Machine-learning estimates for known or invented materials:

crystalline TiWC2/a-HfO2, with 4.5 O/nm² at the interface | ML-r2SCAN (remark: a learned potential made the glass; this method failed a lab check) | effective work function 4.00 eV
LaSi/ZnTe(110) interface | ML-r2SCAN | interface energy -0.82 J/m²